Predictions of a model fitted to DFT for known or invented materials:

Na$_{2}$CdSnSe$_{2}$S$_{2}$ (space group C2, no. 5) by ML-r2SCAN+rVV10 → C$_{33}$ 44 GPa
Ni-Cu-Mg compound NiCuMg (space group P4/mmm, no. 123) by ML-r²SCAN → C$_{33}$ 145 GPa